Compound & Symmetry & Case & Theory & Remark & Result \\
\hline
Ca5Au2Ga & I4/mcm & - & ML-DFT (r2SCAN) & - & reflectance at the dip 60.6 % \\
YGa$_{2}$ (10$\bar{1}$1) (P6/mmm) on a GaN (100) (F$\bar{4}$3m) substrate & - & - & ML-r2SCAN+rVV10 & - & smallest cross-interface atomic separation 1.89 angstrom \\
Cr$_{2}$V$_{2}$SF$_{6}$ & Fd$\bar{3}$m, #227 & - & ML-r2SCAN+U & - & logarithmic volume derivative of the magnetic moment 0.13 \\
Sr$_{3}$Ga$_{3}$N$_{5}$ & P$\bar{1}$, #2 & - & ML-DFT (r2SCAN) & - & κ$_{L}$,min 1.06 W/mK \\
BaNbRu2 & Fm-3m & - & ML-DFT (r2SCAN) & - & interband imaginary permittivity ε″ at 3 eV 19.1 \\
(011)-oriented La$_{2}$Te$_{3}$ surface & Immm, #71 & from the bulk band edges & ML-hybrid DFT (HSE06) & - & E$_{vac}$ − E$_{CBM}$ 4.03 eV \\
Ag$_{2}$HgSiS$_{4}$ & C2, #5 & - & ML-DFT (r2SCAN) & - & energy separation ΔE to the next valence band 0.223 eV \\
Ge$_{3}$O$_{2}$F$_{4}$ & C2, #5 & - & ML-r2SCAN+U shifted to the HSE06 gap & - & double refraction at long wavelengths 0.073 \\
La$_{3}$GdNi & Pm$\bar{3}$m, #221 & - & ML-r2SCAN+rVV10 & - & abs. cross section per particle volume (small sphere in water, 400–700 nm) 18.2 μm²/μm³ \\
Cs$_{2}$Sn$_{2}$(NH$_{3}$) & P2$_{1}$/c, #14 & - & ML-r2SCAN+rVV10 shifted to the HSE06 gap & - & photon energy hν at the 10 per micron onset of direct absorption 2.12 eV \\
Tb (10$\bar{1}$0) (P6$_{3}$/mmc) on SrIn$_{2}$P$_{2}$ (10$\bar{1}$0) (P6$_{3}$/mmc) & - & - & ML-r2SCAN+rVV10 with HSE06 band edges & this method failed a lab check; 4f levels left out & Schottky barrier height for holes 0.10 eV \\
AgInTeSe & I2$_{1}$2$_{1}$2$_{1}$, #24 & - & ML-r2SCAN+rVV10 & - & phonon free energy F$_{ph}$(600 K) -239 meV atom⁻¹ \\